Machine-learning estimates, not calculations

Q: What does ML-estimated r2SCAN+rVV10 give for Pm-3m ZrRh3(110)/R32 Ni3S2(10-11)?
A: The work of separation is 2.9 J/m².

Task: estimate the ML-estimated r2SCAN+rVV10 result for P6/mmm YCo5(10-10)/I4_1/amd YSi2(101).
Answer: work of separation 4.1 J/m²

Task: estimate the ML-estimated r2SCAN+rVV10 result for P2_1/c PrCuS2(001)/I4_1/amd TbVO4(100).
Answer: work of separation 0.9 J/m²

Q: What does ML-estimated r2SCAN+rVV10 give for P4/mmm NbRu(101)/P6_3/mmc Sc2O2S(0001) (remark: this method failed a lab check: work of separation)?
A: The work of separation is 1.9 J/m².